crystal, symmetry, functional, estimated band gap E_g [eV]
tetragonal K2NbCl6, P4/mnc, ML-hybrid DFT (HSE06), 1.49